# Approximate values from a learned model for real and hypothetical materials

Calculations on Y3Pa3Ge2Si9 (Imm2) with ML-DFT (r2SCAN) yield a cohesive energy of 5.4 eV/atom. With ML-DFT (r2SCAN), we obtain for TiCoNiRh (Pmmm) a cohesive energy of 5.3 eV/atom.